Within ML-r2SCAN+rVV10 with HSE06 band edges, Ir(001) in contact with BN(0001) (layered boron nitride structure) is found to have an electron barrier of 4.08 eV.

calcium niobium sulfide (CaNb3S6) (space group P6_322) was studied in ML-r2SCAN, where its plasma frequency equals 2.08 eV.

Within ML-r2SCAN, an YIn3/Si(110) Schottky contact is found to have an interface energy of 0.71 J/m².

Within ML-r2SCAN, a (211)-oriented surface of strontium copper oxide (Sr5Cu6O8) (space group Im-3m) is found to have an ionization energy of 3.30 eV.